ZnGeSb2 (I-42d), (001) surface by ML-r²SCAN+rVV10 -> surface formation energy 0.75 J/m^2
Ir-In-Mg compound IrIn6Mg2 (P-62m, #189) by ML-r2SCAN -> ω_p 5.34 eV